These calculated values have been blurred a little, so none is exact

1. monoclinic HfO2 [P21/c], C on O's site next to Ta on Hf's site: approximate HSE06 binding energy for C_O(+1) + Ta_Hf(+1) → C_O–Ta_Hf(+2) 0.22 eV
2. α-Al2O3 [R-3c], substitutional Ti on the Al sublattice paired with a Zr_Al substitution: approximate HSE06 binding energy of the pair in charge state +2 -0.5 eV
3. wurtzite AlN [P63mc], O_N-Zn_Al complex: approximate HSE06 neutral complex dissociation energy 5.47 eV
4. Hf0.5Zr0.5O2 in hafnia's polar orthorhombic form, with Hf and Zr in alternate (001) planes, substitutional Sr on the Hf sublattice paired with a V_O vacancy: approximate HSE06 distance of the -2/-4 level below the conduction band 0.06 eV